Approximate values from a learned model for known or invented materials (not first-principles results).

[an ML model of a learned potential] La19.9Si17.1Ti3.7O35.6N23.8 glass: density = 4.91 g/cm³
[an ML model of a learned potential] Sc-Al-Si-Ta-O glass (cation ratio Sc:Al:Si:Ta = 30:28:25:17): density = 3.98 g/cm³